These calculated values have been blurred a little, so none is exact

compound	space group	case	method	remark	result
monoclinic HfO2	P21/c	V_O-V_O complex	approximate HSE06	-	complex binding energy for total charge -3 0.78 eV
alpha-quartz SiO2	P3221	single F interstitial next to Hf occupying one Si site	approximate HSE06	the host may rearrange around Hf_Si–F_i(0); Hf_Si–F_i can rearrange into a lower defect; F_i can rearrange into a lower defect	binding energy of the complex formed via Hf_Si(0) + F_i(0) → Hf_Si–F_i(0) 1.23 eV
Hf0.5Zr0.5O2 in hafnia's polar orthorhombic form, with Hf and Zr in alternate (001) planes	-	Si on Hf's site next to W on Hf's site	approximate HSE06	-	binding energy (positive if they attract) (Si_Hf(0) + W_Hf(0) → Si_Hf–W_Hf(0)) -0.22 eV
wurtzite GaN	P63mc	Be replacing a Ga atom paired with Zn on the Ga site	approximate HSE06	the host may rearrange around Be_Ga–Zn_Ga(+1)	energy released by the reaction Be_Ga(0) + Zn_Ga(0) + h⁺ → Be_Ga–Zn_Ga(+1) 0.93 eV
4H-SiC	-	substitutional C on the Si sublattice paired with a N_i interstitial	approximate HSE06	C_Si–N_i(0) can rearrange into a lower defect; C_Si–N_i can rearrange into a lower defect; N_i can rearrange into a lower defect	binding energy (positive if they attract) (C_Si(0) + N_i(0) → C_Si–N_i(0)) 1.78 eV